amorphous SiO2/HfO2 with a dipole layer of Ti oxide (3.6×10¹⁴ cations/cm²) by ML-r²SCAN (remark: a learned potential made the glass; this method failed a lab check; the HfO2 is largely crystalline) → threshold-voltage change (ΔVTH) -0.09 V
amorphous SiO2/HfO2 with a mixed-oxide dipole layer (50% Pr, 50% W) by ML-r²SCAN (remark: a learned potential made the glass; this method failed a lab check; the HfO2 is largely crystalline) → threshold-voltage change (ΔVTH) -0.38 V
amorphous SiO2/HfO2 with an oxide layer of 75% Sr and 25% Dy by ML-r²SCAN (remark: a learned potential made the glass; this method failed a lab check; the HfO2 is largely crystalline) → threshold-voltage change (ΔVTH) -1.00 V
amorphous SiO2/HfO2 with a mixed-oxide dipole layer (50% Ce, 50% Tl) by ML-r²SCAN (remark: a learned potential made the glass; this method failed a lab check; the HfO2 is largely crystalline) → threshold-voltage change (ΔVTH) -0.68 V
amorphous SiO2/HfO2 with a mixed-oxide dipole layer (50% Na, 50% Pm) by ML-r²SCAN (remark: a learned potential made the glass; this method failed a lab check; the HfO2 is largely crystalline) → threshold-voltage change (ΔVTH) -1.14 V
amorphous SiO2/HfO2 with an oxide layer of 75% Ti and 25% Ca by ML-r²SCAN (remark: a learned potential made the glass; this method failed a lab check; the HfO2 is largely crystalline) → threshold-voltage change (ΔVTH) -0.27 V
amorphous SiO2/HfO2 with an oxide layer of 50% Ba and 50% Ca by ML-r²SCAN (remark: a learned potential made the glass; this method failed a lab check; the HfO2 is largely crystalline) → threshold-voltage change (ΔVTH) -1.18 V
amorphous SiO2/HfO2 with a mixed-oxide dipole layer (75% Yb, 25% V) by ML-r²SCAN (remark: a learned potential made the glass; this method failed a lab check; the HfO2 is largely crystalline) → threshold-voltage change (ΔVTH) -0.16 V
amorphous SiO2/HfO2 with a mixed-oxide dipole layer (75% Yb, 25% Zr) by ML-r²SCAN (remark: a learned potential made the glass; this method failed a lab check; the HfO2 is largely crystalline) → threshold-voltage change (ΔVTH) -0.20 V
amorphous SiO2/HfO2 with a mixed-oxide dipole layer (75% Ta, 25% Cs) by ML-r²SCAN (remark: a learned potential made the glass; this method failed a lab check; the HfO2 is largely crystalline) → threshold-voltage change (ΔVTH) -0.80 V
amorphous SiO2/HfO2 with a mixed-oxide dipole layer (75% W, 25% Ta) by ML-r²SCAN (remark: a learned potential made the glass; this method failed a lab check; the HfO2 is largely crystalline) → threshold-voltage change (ΔVTH) -0.22 V
amorphous SiO2/HfO2 with a mixed-oxide dipole layer (75% La, 25% B) by ML-r²SCAN (remark: a learned potential made the glass; this method failed a lab check; the HfO2 is largely crystalline) → threshold-voltage change (ΔVTH) -0.55 V
amorphous SiO2/HfO2 with a mixed-oxide dipole layer (50% B, 50% P) by ML-r²SCAN (remark: a learned potential made the glass; this method failed a lab check; the HfO2 is largely crystalline) → threshold-voltage change (ΔVTH) -0.36 V
amorphous SiO2/HfO2 with a mixed-oxide dipole layer (75% P, 25% Y) by ML-r²SCAN (remark: a learned potential made the glass; this method failed a lab check; the HfO2 is largely crystalline) → threshold-voltage change (ΔVTH) -0.41 V
amorphous SiO2/HfO2 with a mixed-oxide dipole layer (75% In, 25% Dy) by ML-r²SCAN (remark: a learned potential made the glass; this method failed a lab check; the HfO2 is largely crystalline) → threshold-voltage change (ΔVTH) -0.20 V
a-SiO2/a-HfO2 interface with Sn–Yb oxide interlayer (cation ratio 50:50, total cation dose 10.9×10¹⁴ cm⁻²) by ML-r²SCAN (remark: a learned potential made the glass; this method failed a lab check; the HfO2 is largely crystalline) → threshold-voltage change (ΔVTH) -0.11 V
amorphous SiO2/HfO2 with an oxide layer of 75% Ac and 25% V by ML-r²SCAN (remark: a learned potential made the glass; this method failed a lab check; the HfO2 is largely crystalline) → threshold-voltage change (ΔVTH) -0.51 V
amorphous SiO2/HfO2 with a dipole layer of Po oxide (10.9×10¹⁴ cations/cm²) by ML-r²SCAN (remark: a learned potential made the glass; this method failed a lab check; the HfO2 is largely crystalline) → threshold-voltage change (ΔVTH) -0.84 V
amorphous SiO2/HfO2 with an oxide layer of 50% Cs and 50% Pa by ML-r²SCAN (remark: a learned potential made the glass; this method failed a lab check; the HfO2 is largely crystalline) → threshold-voltage change (ΔVTH) -0.93 V
amorphous SiO2/HfO2 with a mixed-oxide dipole layer (75% Rb, 25% Sr) by ML-r²SCAN (remark: a learned potential made the glass; this method failed a lab check; the HfO2 is largely crystalline) → threshold-voltage change (ΔVTH) -2.01 V
amorphous SiO2/HfO2 with a mixed-oxide dipole layer (50% Bi, 50% Ge) by ML-r²SCAN (remark: a learned potential made the glass; this method failed a lab check; the HfO2 is largely crystalline) → threshold-voltage change (ΔVTH) -0.49 V
amorphous SiO2/HfO2 with a mixed-oxide dipole layer (75% Ac, 25% Pr) by ML-r²SCAN (remark: a learned potential made the glass; this method failed a lab check; the HfO2 is largely crystalline) → threshold-voltage change (ΔVTH) -0.60 V
amorphous SiO2/HfO2 with a mixed-oxide dipole layer (75% La, 25% Sc) by ML-r²SCAN (remark: a learned potential made the glass; this method failed a lab check; the HfO2 is largely crystalline) → threshold-voltage change (ΔVTH) -0.54 V
amorphous SiO2/HfO2 with an oxide layer of 75% Ge and 25% Ga by ML-r²SCAN (remark: a learned potential made the glass; this method failed a lab check; the HfO2 is largely crystalline) → threshold-voltage change (ΔVTH) -0.01 V